Rough figures, taken from calculations and perturbed at random

Q: What does approximate hybrid DFT (HSE06) give for the Si-Hf pair (Si$_\text{Al}$–Hf$_\text{Al}$) in alpha-alumina?
A: The binding energy (positive if they attract) (Hf_Al(+1) + Si_Al(+1) → Hf_Al–Si_Al(+2)) is -0.41 eV.

Task: estimate the approximate hybrid DFT (HSE06) result for the Ta-La pair (Ta$_\text{Hf}$–La$_\text{Hf}$) in m-hafnium oxide.
Answer: binding energy (positive if they attract) (La_Hf(-1) + Ta_Hf(0) → La_Hf–Ta_Hf(-1)) -0.11 eV

Q: What does approximate hybrid DFT (HSE06) give for the N-Al pair (N$_\text{O}$–Al$_\text{Si}$) in alpha-quartz silica (space group P3$_{2}$21)?
A: The binding energy (positive if they attract) (Al_Si(-1) + N_O(-1) → Al_Si–N_O(-2)) is -2.29 eV.

Q: What does approximate hybrid DFT (HSE06) give for the S-Cd pair (S$_\text{P}$–Cd$_\text{Ga}$) in zinc-blende gallium phosphide (space group F-43m)?
A: The binding energy (positive if they attract) (between neutral defects) is 3.18 eV.